Ca1 Cu1 Ru1 (P-6) by ML-r2SCAN → imaginary dielectric function ε2 (interband only) at 1.25 eV 25.5
Ba1 Rh3 Zn2 (P6/mmm) by ML-r2SCAN → imaginary dielectric function ε2 (interband only) at 1.25 eV 36.6